Values estimated by a neural network for real and hypothetical materials (not simulated directly)

rhombohedral Hf3O16Ti2Zr3 (R-3), neutral missing zirconium atom, under zirconium-rich conditions | ML-r²SCAN | change of net moment: 0.12 μB
Fe-La-Si-B amorphous alloy (18 at.% La, 11 at.% Si and 7 at.% B, balance Fe) | ML-r²SCAN (remark: a learned potential made the glass) | mean coordination: 11.4
RaSn4(AsO4)6 (R-3) | ML-r²SCAN | ionic permittivity: 5.5
orthorhombic GaHSSi (Pnma) | ML-r²SCAN | magnetic moment: 0.000 μB per atom